Estimates, from a fitted model

# ML-estimated melting point T_m [K]; ML-estimated modulus of compression [gigapascals]; ML-estimated Debye temperature Θ_D [kelvin]; ML-estimated enthalpy of formation [eV/atom]; ML-estimated room-temperature thermal conductivity [W/(m K)]
CaSe3Cl: 811 28.1 198 -1.18 1.15
In2Os3STe: 1495 95 195 -0.14 2.29
CdSiSb2: 824 56 223 -0.03 4.68
ordered Sb0.5P0.5Ni: 1239 130 322 -0.42 30.5
K2FeBr4: 780 17.0 163 -1.54 0.91
Be0.2V0.8Ni: 1533 191 427 -0.19 20.5
Cu3MoSe2Cl18: 387 11.3 162 -0.66 0.82
Ge2CuO5: 1507 107 473 -1.66 7.1
EuIn: 1235 33.8 172 -0.58 13.6
Rb3ScBr6: 953 13.9 139 -2.04 0.66
TbTl2: 1283 57 158 -0.43 15.8
Li2Sc3Ag3S7: 1331 64 297 -1.44 1.18
LiZrSeN: 1800 90 396 -1.65 4.22
Na2Cr2SiSe6: 1079 33.0 226 -0.87 0.92
Ba2SeO5: 1517 62 293 -2.30 1.59
Sr0.7072Fe0.2358O: 1986 109 411 -2.71 3.65
Co8Dy26Pt9: 1325 77 192 -0.69 1.06
Cs6Al2BrF13: 938 31.5 221 -3.25 0.73
BaLi2: 573 10.4 157 -0.05 11.8
Zn5Te4PbSe2: 1221 42.1 195 -0.58 1.03
cesium tetrabromogallate: 618 10.2 115 -1.50 0.491
TiRe2: 2805 289 328 -0.32 20.8
BaIr2Pt2: 1994 155 216 -0.36 20.1
CePt3Ge: 1594 128 213 -0.97 6.9
Ba5P3O12F: 1941 74 361 -3.33 1.71
CaPb: 1266 34.5 164 -0.61 32.3
SbF5: 374 14.2 234 -2.26 2.57
Sc11N3O24: 1804 146 566 -3.11 3.22
Cs2Se: 919 13.8 114 -1.32 0.78
Rb2IrAgCoF10: 804 37.5 221 -2.15 1.07
GdMg2F7: 1284 83 445 -4.04 3.39
Na6Y2Te3S3: 1328 32.7 248 -1.54 1.58